Formula & Space group & Case & Functional & Remark & Result \\
\hline
a-Hf$_{0.51}$Zr$_{0.32}$Bi$_{0.17}$O$_{x}$ & - & - & ML-r2SCAN with HSE06's shift & a learned potential made the glass; this method failed a lab check & predicted Tauc gap 4.3 eV \\
junction between Ca0.5Pb0.5HfO3 and K0.5Na0.5Ta0.25Nb0.75O3, strained to Ca0.5Pb0.5HfO3 (001) & - & - & an ML model of a dielectric-dependent hybrid + spin-orbit coupling & this method failed a lab check & hole barrier from the first layer into the second 0.8 eV \\
MoZrGe6 & Cmmm & - & ML-r²SCAN & - & formation energy -0.1 eV/atom \\
TiO2 & P21/c & interstitial H & ML-HSE06 & further charges may be stable & transition level above valence band (+1/0) 3.3 eV \\
Cu2In2SeS3 & C2 & Sn on In's site & ML-r2SCAN with HSE06 band edges & further charges may be stable & transition level above valence band (+1/0) 1.0 eV \\
BaIn6Sn2 & P4/mmm & (102) surface & an ML model of the study of adsorption in HSE06 (starting from r2SCAN's structures) & - & adsorption energy of O by HSE06 0.2 eV \\
junction between InAsP (P content 43.75%) and zinc telluride, strained to InAs (110) & - & - & ML-HSE06 + spin-orbit coupling & this method failed a lab check & electron barrier from the first layer into the second 1.5 eV \\
Ge2SnO6 & P-31m & - & ML-r2SCANh & without LO-TO splitting & highest zone-center phonon frequency 775 cm-1 \\
WRb2O2F4 & Ama2 & - & ML-r²SCAN & - & predicted band gap 4.6 eV \\
amorphous Ge10Ag69As21 & - & - & ML-r2SCAN+rVV10 & a learned potential made the glass & Young's modulus 50 GPa \\
CsNi2GeO3(PO4) & R-3 & (0001) surface & ML-r2SCAN+U+rVV10 & - & surface energy 0.2 J/m2 \\
(11-20)-oriented GeF3 surface & R-3 & - & ML-r2SCAN+rVV10 & - & surface energy 0.2 J/m2 \\